Machine-learning estimates (not calculations).

ML-r2SCAN+rVV10 run on hexagonal lanthanum monofluoride in P63/mmc, #194 finished: formation enthalpy = -2.85 eV atom⁻¹
ML-r2SCAN+rVV10 run on TiIn3B in Pm-3m, (221) surface finished: vacuum work function = 4.15 eV
ML-r2SCAN run on tetragonal MoGaScO6 in P42nm, #102 finished: me* = 1.62 m0
ML-r2SCAN+rVV10 run on NiSi2(110)–WS2 monolayer interface finished: Wad (unrelaxed) = 0.36 J/m^2
ML-r2SCAN+rVV10 with HSE06 band edges run on I41/amd YSi2(103) on P3121 BeF2(10-10) (remark: this method failed a lab check) finished: n-type Schottky barrier height = 3.47 eV
ML-r2SCAN run on orthorhombic ThCrSe3 in Pnma, #62 finished: formation enthalpy = -1.51 eV atom⁻¹
ML-r2SCAN run on orthorhombic Ta3Ru2HfO12 in Cmm2, #35, (221) slab finished: vacuum work function = 5.27 eV
ML-r2SCAN+rVV10 run on monoclinic TiSc2SrS6 in C2/c, #15 finished: ε(0) = 22.9